VIr–O-terminated diamond(001) interface by ML-r2SCAN with HSE06 band edges (remark: this method failed a lab check) → n-SBH 3.2 eV
LaPd3–AlGaN2(000-1) interface by ML-r2SCAN with HSE06 band edges (remark: this method failed a lab check) → n-SBH 2.7 eV
TaNi2 on GaN(000-1) by ML-r2SCAN with HSE06 band edges (remark: this method failed a lab check) → n-SBH 1.0 eV
NbIr on 3C-SiC(001) by ML-r2SCAN with HSE06 band edges (remark: this method failed a lab check) → n-SBH 0.6 eV
V3Pt–AlGaN2(0001) interface by ML-r2SCAN with HSE06 band edges (remark: this method failed a lab check) → n-SBH 0.9 eV
VAu2–ZnTe(001) interface by ML-r2SCAN with HSE06 band edges (remark: this method failed a lab check) → n-SBH 1.3 eV
La3In–CdTe(001) interface by ML-r2SCAN with HSE06 band edges (remark: this method failed a lab check) → n-SBH -0.2 eV
Sc3CoC4–N-terminated diamond(001) interface by ML-r2SCAN with HSE06 band edges (remark: this method failed a lab check) → n-SBH 3.4 eV